Calculated results with some random noise added

| Compound | Space group | System | Functional | Result |
|---|---|---|---|---|
| HfO₂ | Pca2₁, no. 29 | N-F pair (N(O)–F(O)) | approximate HSE06 | binding energy (positive if they attract) (F_O(+1) + N_O(+3) → F_O–N_O(+4)) -0.5 eV |
| alpha-Al₂O₃ | - | La-C pair (La(Al)–C(Al)) | approximate HSE06 | transition level above valence band (+1/0) 4.43 eV |
| GaAs | - | S-B pair (S(As)–B(Ga)) | approximate HSE06 | binding energy (positive if they attract) (Fermi level at the valence band's top) -0.87 eV |